Machine-learning estimates, not calculations

ML-predicted HSE gives the complex formed by a zinc dopant on a gallium site and a potassium interstitial defect (Zn<sub>Ga</sub>–K<sub>i</sub>) in beta-Ga<sub>2</sub>O<sub>3</sub> (C2/m) (remark: shallow levels aren't counted) a transition level above valence band (+1/0) of 0.58 eV. estimated HSE gives the complex formed by a cadmium dopant on a hafnium site and a magnesium dopant on a hafnium site (CdHf–MgHf) in m-HfO<sub>2</sub> (remark: shallow levels aren't counted) a transition level above valence band (-2/-4) of 2.06 eV.